Estimates for ideal, clean interfaces

crystal & theory & remark & interfacial work of separation [J/m^2] \\
\hline
CuAl₂(110)/InGaAs₂(001) [zincblende (100)] & ML-r2SCAN+rVV10 & this method failed a lab check: work of separation & 1.22 \\
P63/mmc WB2(0001) on P4/mmm K2PdCl4(100) & ML-r2SCAN+rVV10 & this method failed a lab check: work of separation & 0.26 \\
Pb(111) on Y2SiO5(001) (X2 oxyorthosilicate structure) & ML-r2SCAN+rVV10 & this method failed a lab check: a work of adhesion's change between two substrates & 0.6 \\
Ba₂TiO₄(101̄)/Bi₂Sn₂O₇(110) & ML-r2SCAN+rVV10 & - & 1 \\
IrO₂(100)/RuB₂(110) & ML-r2SCAN+rVV10 & - & 3.41 \\
Hf₂Si(001)/Zr(0001) & ML-r2SCAN+rVV10 & - & 3.99 \\
Ag₂F(011̄1)/V₃B₄(110) & ML-r2SCAN+rVV10 & - & 2.37 \\
TiB₂(101̄1)/hexagonal MoS₂(0001) & ML-r2SCAN+rVV10 & this method failed a lab check: work of separation & 0.75 \\
Y₅Ge₃(0001)/BaMg₂Bi₂(0001) & ML-r2SCAN+rVV10 & this method failed a lab check: work of separation & 2.1 \\
LaSn₃(110)/CaF₂(110) & ML-r2SCAN+rVV10 & this method failed a lab check: work of separation & 0.7 \\
PdSb₂(100)/LuNiSb(100) & ML-r2SCAN+rVV10 & this method failed a lab check: work of separation & 1.78 \\
LaRh(010)/Xe(110) & ML-r2SCAN+rVV10 & this method failed a lab check: work of separation & 0.16 \\
BeF₂(101̄1)/Na₂S(110) & ML-r2SCAN+rVV10 & - & 1.25 \\
Cu(100)/TaB₂(101̄1) & ML-r2SCAN+rVV10 & - & 2.89 \\
Im-3m Mo(110) on P42/mnm CoGa3(100) & ML-r2SCAN+rVV10 & - & 3.68 \\
VH₂(111)/TaN(101̄1) [P6̄2m] & ML-r2SCAN+rVV10 & - & 2.66 \\
ScAl₃C₃(0001)/NaBiO₃(0001) & ML-r2SCAN+rVV10 & - & 3.68 \\
Si(111)/NaErS₂(0001) & ML-r2SCAN+rVV10 & - & 0.8 \\
Pmmn Ag3Sn(100) on P6/mmm LaCu2(10-11) & ML-r2SCAN+rVV10 & - & 1.94 \\
SiSe₂(110)/tetragonal PbTiO₃(100) & ML-r2SCAN+rVV10 & - & 0.29 \\
La₁₀Si₈O₃(101̄0)/ZnTe(110) & ML-r2SCAN+rVV10 & this method failed a lab check: work of separation & 0.91 \\
Ru(101̄0)/NbAs(001) & ML-r2SCAN+rVV10 & - & 5.33 \\
Im-3m K(110) on Pnnm Zr2Se(010) & ML-r2SCAN+rVV10 & - & 0.84 \\
Hf(101̄1)/tetragonal BaTiO₃(100) & ML-r2SCAN+rVV10 & this method failed a lab check: work of separation & 3.02 \\